Estimated by a model fitted to DFT

ML-predicted HSE06 predicts that one C atom in an interstitial position in the first coordination shell of substitutional Si on the Zr site in m-ZrO2 (remark: shallow levels aren't counted) has a thermodynamic 0/-2 level above the valence band of 3.75 eV. ML-predicted HSE06 predicts that carbon at an aluminum site paired with a Fe_Al substitution in wurtzite AlN has a fixed-charge binding energy for C_Al(0) + Fe_Al(-1) → C_Al–Fe_Al(-1) of 0.84 eV. surrogate HSE06 gives the Cl_i defect as a nearest neighbour of substitutional F on the N site in wurtzite GaN (P63mc) an energy released by the reaction F_N(+2) + Cl_i(-1) → F_N–Cl_i(+1) of 2.69 eV. estimated HSE06 predicts that a K atom at an interstitial site beside S in place of one C atom in diamond (C) has a binding energy of the 0 complex of 2.46 eV. surrogate HSE06 gives C at a site normally held by Si paired with Cr at an interstitial site at nearest-neighbour distance in zinc-blende SiGe (F-43m) (an ordered alloy) a fixed-charge binding energy for C_Si(0) + Cr_i(0) → C_Si–Cr_i(0) of 0.4 eV. ML-estimated HSE06 predicts that a single C atom replacing O paired with the S_O substitutional defect at nearest-neighbour distance in wurtzite ZnO (remark: shallow levels aren't counted) has a 0/-1 ionization level above the VBM of 2.23 eV. ML-estimated HSE06 gives F interstitial carrying total charge +1 in GaP (F-43m) (zinc-blende) an energy barrier for diffusion (excluding formation) of 1.89 eV. estimated HSE06 predicts that one Ca atom in place of a host Ga atom adjacent to Li substituting for Zn in crystalline InGaZnO4, with Ga and Zn ordered in rows has a binding energy of the neutral pair of 0.47 eV. ML-predicted r2SCAN gives mobile interstitial Fe in the 0 charge state in Sc2O3 (Ia-3) (bixbyite) a migration barrier of 0.86 eV. surrogate HSE06 predicts that Ni on Hf's site next to interstitial O in monoclinic HfO2 (remark: shallow levels aren't counted) has an energy of the -4/-5 transition above the valence band top of 5.45 eV. surrogate HSE06 predicts that interstitially diffusing Pd carrying total charge +3 in Ga2O3 (C2/m) (β-phase) has an energy barrier for diffusion (excluding formation) of 1 eV. ML-HSE06 gives the 1NN complex of an extra Be atom between lattice sites with Sr on the Hf sublattice in HfZrO4 (Pc) (an ordered alloy) a binding energy of the complex formed via Sr_Hf(-2) + Be_i(+2) → Sr_Hf–Be_i(0) of 0.98 eV.